Estimates for ideal, clean interfaces

With surrogate r2SCAN+rVV10, we obtain for TmIn3(110) grown on LaCrO3(001) (remark: this method failed a lab check: work of separation) a work of separation of 1.7 J/m².

With surrogate r2SCAN+rVV10, we obtain for SrTl(110) grown on Y2C3(100) a work of separation of 1.3 J/m².